Estimates, from a fitted model

Table. ML-estimated formation enthalpy [eV/atom].
Ru5As4 [I4/m, tetragonal]: -0.27
HfO3: -2.87
CaCo: 0.02
Al5Br8: -1.12
Cs4HgBr6: -1.69
SnAs2O7 [Pbca, orthorhombic]: -1.56
CoH2SeO5: -1.05
RbBeF3: -3.40
CsCuNa: 0.07
Cs3Ba2Mg2H3F14: -3.26
K2TaI6: -1.10
Nd8Ta2Bi4O23: -2.94
Bi2Sn2S7: -0.44
P2S5 [R3c, rhombohedral]: -0.25
LaIr [Pm-3m, cubic]: -0.62
CsAuI4 [P21/c]: -0.66
Pt0.97S1.9Se0.1: -0.36
Ag4Sn2Pt3S12: -0.36
Ba3Sb4O13: -2.27
CsNiO2: -1.31
Cs2W3O10: -2.29
InGa3(BiO3)4: -1.64
B3F11K2: -3.20
CuGa2O4: -1.85
BiSn2: -0.06
RbMgBr3: -1.96
YSCl: -2.52
SiBMo: -0.45
Tb2Sn2S7: -1.36
Ge3Os2Se10: -0.33
Cd23Sm6: -0.31
CaAu3: -0.53